Estimates for ideal, clean interfaces

ML-predicted r2SCAN+rVV10 run on Mg (0001) on Ni3C (10-14) finished: W_sep = 2.79 J/m²
ML-predicted r2SCAN+rVV10 run on Na2Se (110) on BaTiSi3O9 (0001) finished: W_sep = 0.89 J/m²
ML-predicted r2SCAN+rVV10 run on Nb3Si2 (100) on CuTe (001) finished: W_sep = 1.71 J/m²
ML-predicted r2SCAN+rVV10 run on LaSF (101) on CaSe (100) finished: W_sep = 1.05 J/m²
ML-predicted r2SCAN+rVV10 run on HfTe2 (0001) on FePd (101) finished: W_sep = 1.1 J/m²
ML-predicted r2SCAN+rVV10 run on MnPt (110) on NbAu2 (10-10) finished: W_sep = 4.09 J/m²
ML-predicted r2SCAN+rVV10 run on Be (0001) on top of rutile-type TiO2 (101) (remark: this method failed a lab check: a work of adhesion's change between two substrates) finished: W_sep = 1.67 J/m²
ML-predicted r2SCAN+rVV10 run on RbGeI3 (110) on LaYO3 (001) finished: W_sep = 0.43 J/m²
ML-predicted r2SCAN+rVV10 run on Ccce AuSn4(110) on Pm-3m NiAl(110) finished: W_sep = 1.86 J/m²
ML-predicted r2SCAN+rVV10 run on AuSn4 (010) on NdPt2 (111) finished: W_sep = 2.49 J/m²
ML-predicted r2SCAN+rVV10 run on PdSi (111) on MoSi2 (101) finished: W_sep = 2.87 J/m²
ML-predicted r2SCAN+rVV10 run on I-42d AgAlTe2(110) on I-42d CuInTe2(110) finished: W_sep = 0.88 J/m²
ML-predicted r2SCAN+rVV10 run on RuSe2 (100) on tetragonal ZrO2 (001) finished: W_sep = 0.33 J/m²
ML-predicted r2SCAN+rVV10 run on SrMg (111) on ZnGeO3 (0001) (remark: this method failed a lab check: work of separation) finished: W_sep = 1.94 J/m²
ML-predicted r2SCAN+rVV10 run on CuAl2 (101) on GeSb2Te4 (0001) (remark: this method failed a lab check: work of separation) finished: W_sep = 0.64 J/m²
ML-predicted r2SCAN+rVV10 run on YMg (100) on Ni2Ge (001) finished: W_sep = 3.92 J/m²
ML-predicted r2SCAN+rVV10 run on Cu3Au (111) on top of Ca-terminated CaSnO3 (010) (remark: this method failed a lab check: a work of adhesion's change between two substrates) finished: W_sep = 0.96 J/m²
ML-predicted r2SCAN+rVV10 run on YCu5 (10-10) on SrH2 (100) (remark: this method failed a lab check: work of separation) finished: W_sep = 1.3 J/m²
ML-predicted r2SCAN+rVV10 run on NaBr (110) on LaScO3 (001) finished: W_sep = 0.98 J/m²
ML-predicted r2SCAN+rVV10 run on Na (110) on Cs2O (0001) (remark: this method failed a lab check: work of separation) finished: W_sep = 0.16 J/m²
ML-predicted r2SCAN+rVV10 run on P63/m Nb3Se4(10-10) on P42/nmc HfO2(100) (remark: this method failed a lab check: work of separation) finished: W_sep = 1.61 J/m²
ML-predicted r2SCAN+rVV10 run on Im-3m Mo(100) on Pm-3n W(100) finished: W_sep = 5.9 J/m²
ML-predicted r2SCAN+rVV10 run on ScPd3 (110) on tetragonal PbTiO3 (100) (remark: this method failed a lab check: work of separation) finished: W_sep = 2.08 J/m²
ML-predicted r2SCAN+rVV10 run on Ni3Se2 (10-11) on 1T'-MoTe2 (001) finished: W_sep = 0.47 J/m²